Estimates, from a fitted model

Datasheet — Ag3 S10 Sb4 Tm1
ML-estimated Youngs modulus ........ 41 GPa
ML-estimated elastic modulus of Co1 Fe1 Zn1 is 141 GPa at RT.
Answer: the room-temperature ML-estimated polycrystalline Young's modulus of Ti₀.₂₈Ta₀.₆₉V₀.₀₃C₀.₈O₀.₂ is 329 gigapascals.